# Predictions of a model fitted to DFT for materials that may not exist (not calculations)

Formula & Functional & Remark & Result \\
\hline
SrTiO3/PbZr0.5Sn0.5O3 on SrZr0.25Ti0.75O3(001) & an ML model of a dielectric-dependent hybrid + SOC & this method failed a lab check & band offset VBM(SrTiO$_3$) − VBM(PbZr$_{0.5}$Sn$_{0.5}$O$_3$) -0.4 eV \\
junction between β-Al$_{1.5}$In$_{0.25}$Ga$_{0.25}$O$_3$ and β-Al$_{0.25}$In$_{0.25}$Ga$_{1.5}$O$_3$ grown on β-Al$_{0.75}$In$_{0.25}$GaO$_3$($\bar{2}$01) & an ML model of a dielectric-dependent hybrid + SOC & this method failed a lab check & band offset VBM(β-Al$_{1.5}$In$_{0.25}$Ga$_{0.25}$O$_3$) − VBM(β-Al$_{0.25}$In$_{0.25}$Ga$_{1.5}$O$_3$) -0.3 eV \\
junction between YAl$_x$In$_{1-x}$O$_3$ (x = 0.25) and AgSbO$_3$ grown on KTa$_{0.5}$Nb$_{0.5}$O$_3$(001) & an ML model of a dielectric-dependent hybrid + SOC & this method failed a lab check & band offset VBM(YAl$_{0.25}$In$_{0.75}$O$_3$) − VBM(AgSbO$_3$) -0.7 eV \\
junction between Ba$_{0.5}$Sr$_{0.5}$Zr$_{0.75}$Hf$_{0.25}$O$_3$ and Sr$_{0.5}$Ca$_{0.5}$Zr$_{0.75}$Ti$_{0.25}$O$_3$ grown on Ba$_{0.5}$Sr$_{0.5}$Zr$_{0.75}$Hf$_{0.25}$O$_3$(001) & an ML model of a dielectric-dependent hybrid + SOC & this method failed a lab check & band offset VBM(Ba$_{0.5}$Sr$_{0.5}$Zr$_{0.75}$Hf$_{0.25}$O$_3$) − VBM(Sr$_{0.5}$Ca$_{0.5}$Zr$_{0.75}$Ti$_{0.25}$O$_3$) -0.2 eV \\
junction between β-Ga$_2$O$_3$ and β-(Al$_x$Ga$_{1-x}$)$_2$O$_3$ (x = 0.75) grown on β-Al$_{0.5}$In$_{0.25}$Ga$_{1.25}$O$_3$(010) & an ML model of a dielectric-dependent hybrid + SOC & this method failed a lab check & band offset VBM(β-Ga$_2$O$_3$) − VBM(β-Al$_{1.5}$Ga$_{0.5}$O$_3$) 0.1 eV \\
SrHf0.5Ge0.5O3/BiGaO3 on LSAT(001) & an ML model of a dielectric-dependent hybrid + SOC & this method failed a lab check & band offset VBM(SrHf$_{0.5}$Ge$_{0.5}$O$_3$) − VBM(BiGaO$_3$) -1.5 eV \\
junction between PbHfO$_3$ and Ba$_x$Sr$_{1-x}$ZrO$_3$ (x = 0.5) grown on KNbO$_3$(001) & an ML model of a dielectric-dependent hybrid + SOC & this method failed a lab check & band offset VBM(PbHfO$_3$) − VBM(Ba$_{0.5}$Sr$_{0.5}$ZrO$_3$) 1.1 eV \\
junction between PbTiO$_3$ and PbZr$_x$Sn$_{1-x}$O$_3$ (x = 0.75) grown on PrScO$_3$(001) & an ML model of a dielectric-dependent hybrid + SOC & this method failed a lab check & band offset VBM(PbTiO$_3$) − VBM(PbZr$_{0.75}$Sn$_{0.25}$O$_3$) 0.3 eV \\
junction between BaSn$_x$Ge$_{1-x}$O$_3$ (x = 0.5) and NaNbO$_3$ grown on LSAT(001) & an ML model of a dielectric-dependent hybrid + SOC & this method failed a lab check & band offset VBM(BaSn$_{0.5}$Ge$_{0.5}$O$_3$) − VBM(NaNbO$_3$) 0.1 eV \\
junction between β-(Al$_x$Ga$_{1-x}$)$_2$O$_3$ (x = 0.375) and β-CoScO$_3$ grown on β-Ga$_2$O$_3$(010) & an ML model of a dielectric-dependent hybrid + SOC & this method failed a lab check & band offset VBM(β-Al$_{0.75}$Ga$_{1.25}$O$_3$) − VBM(β-CoScO$_3$) -0.1 eV \\
junction between β-(In$_x$Ga$_{1-x}$)$_2$O$_3$ (x = 0.125) and β-Al$_{1.25}$In$_{0.5}$Ga$_{0.25}$O$_3$ grown on β-Al$_{0.75}$Ga$_{1.25}$O$_3$(001) & an ML model of a dielectric-dependent hybrid + SOC & this method failed a lab check & band offset VBM(β-In$_{0.25}$Ga$_{1.75}$O$_3$) − VBM(β-Al$_{1.25}$In$_{0.5}$Ga$_{0.25}$O$_3$) 0.1 eV \\
junction between Ba$_x$Ca$_{1-x}$TiO$_3$ (x = 0.5) and SrTiO$_3$ grown on NdGaO$_3$(001) & an ML model of a dielectric-dependent hybrid + SOC & this method failed a lab check & band offset VBM(Ba$_{0.5}$Ca$_{0.5}$TiO$_3$) − VBM(SrTiO$_3$) 0.0 eV \\